Machine-learning estimates, not calculations

Q: What does ML-HSE06 give for the first-neighbour pair formed by substitutional Fe on the Hf site and substitutional Zr on the Hf site in monoclinic HfO2 (remark: shallow levels aren't counted)?
A: The ε(+1/0) − E_V is 0.73 eV.

Task: estimate the ML-HSE06 result for the K-on-C substitution paired with Be occupying one Si site at nearest-neighbour distance in 4H-SiC.
Answer: stabilization energy of the pair in Be_Si(-2) + K_C(0) → Be_Si–K_C(-2) 1.99 eV

Q: What does surrogate HSE06 give for the V_Al-Cu_i complex in α-Al2O3 (R-3c)?
A: The neutral complex dissociation energy is 11.5 eV.

Task: estimate the ML-r2SCAN result for the interstitial Ge atom carrying total charge +4 in AlAs (zinc-blende).
Answer: hopping barrier for long-range diffusion 2.01 eV

Q: What does ML-estimated HSE06 give for interstitial oxygen beside silver substituting for silicon in diamond cubic Si (Fd-3m)?
A: The energy released by the reaction Ag_Si(+1) + O_i(0) → Ag_Si–O_i(+1) is 0.64 eV.

Task: estimate the ML-HSE06 result for La on B's site next to Mg on B's site in BN (F-43m).
Answer: energy released by the reaction La_B(0) + Mg_B(-1) → La_B–Mg_B(-1) 0.12 eV

Q: What does ML-HSE06 give for the Ni_i defect paired with a single N interstitial at nearest-neighbour distance in C (Fd-3m)?
A: The binding energy (positive if they attract) (between neutral defects) is 2.44 eV.

Task: estimate the estimated HSE06 result for one Se atom in place of a host O atom next to substitutional Fe on the Ga site in β-Ga2O3 (C2/m) (remark: shallow levels aren't counted).
Answer: charge transition level (0/-1) below the conduction band minimum 0.52 eV

Task: estimate the ML-estimated HSE06 result for a complex of O on the As site and Sc substituting for Ga in ZB GaAs.
Answer: binding energy (positive if they attract) (Fermi level at the conduction band's bottom) 0.92 eV

Task: estimate the estimated r2SCAN result for the +2 state of Cr interstitial in AlN (wurtzite).
Answer: migration enthalpy 2.38 eV

Q: What does ML-HSE06 give for the nearest-neighbour configuration of an extra Li atom between lattice sites and interstitial Ni in wurtzite ZnO?
A: The energy gain upon Li_i(+1) + Ni_i(+2) → Li_i–Ni_i(+3) is -0.92 eV.

Q: What does ML-HSE06 give for a nearest-neighbor pair of P at a Si site and a Mg_Ge substitution in zinc-blende SiGe (an ordered alloy) (remark: shallow levels aren't counted)?
A: The distance of the +1/-1 level below the conduction band is 1.06 eV.

Q: What does ML-predicted HSE06 give for a complex of Sc replacing a Cd atom and the Cd vacancy in zinc-blende CdTe (remark: shallow levels aren't counted)?
A: The ε(+1/-1) referenced to the valence band edge is 0.33 eV.

Task: estimate the surrogate HSE06 result for Sn in place of one Ga atom next to a F interstitial in wurtzite GaN (P63mc) (remark: shallow levels aren't counted).
Answer: transition level above valence band (+2/0) 0.12 eV